ML-r²SCAN+rVV10 predicts that Cd3Hg3Bi2Br3Cl3 [Cm, monoclinic] (at 300 kelvin) has a four phonon percent of heat carrying phonons scattering of 28.4.
ML-r²SCAN shifted to the HSE06 gap gives BaLa2ZnFe4Si2S13 [I4/mcm] a birefringence at long wavelengths of 0.092.
ML-r²SCAN gives ScPd [Pm-3m] a states at Fermi level of 0.598 per eV per atom.
ML-r²SCAN predicts that Dy2GeIr2 [Immm, orthorhombic] (remark: 4f moments left out) has a size of the spin polarisation at Fermi level of 3.7 %.
ML-r²SCAN gives Pt6FeCr [F-43m, cubic] a magnon bandwidth of 109 meV.
ML-r²SCAN+rVV10 gives C10H14O2 [P2_12_12, orthorhombic] an estimated least direct gap with spin-orbit coupling of 4.10 eV.
ML-r²SCAN gives La6Au2C [P2_1/c, monoclinic] a rms Fermi velocity of 1.90 ×10⁵ m/s.
ML-r²SCAN+U gives Zn2Ni7O12 [I4_1/amd, tetragonal] an estimated least direct gap slope with log volume of 0.21 eV.
ML-r²SCAN+U predicts that PrMnGeO5 [P-1, triclinic] (at 300 kelvin) has a median free path (heat carriers) of 40 nm.
ML-r²SCAN predicts that ZrNiCuIn [P4mm, tetragonal] has a longitudinal sound speed of 4.81 km/s.
ML-r²SCAN+rVV10, against HSE06's band edges predicts that H_i in Sb4Se3S3 [Pmc2_1, orthorhombic] has a defect's deepest level, from the nearer band edge of 0.372 eV.
ML-r²SCAN with HSE06 band edges predicts that the 3C-SiC(100)–TaV2 interface (remark: this method failed a lab check) has a hole barrier of 1.87 eV.